According to ML-r²SCAN, a dilute solid solution of lanthanum in elemental silver has a heat of solution from its element of 0.0 eV.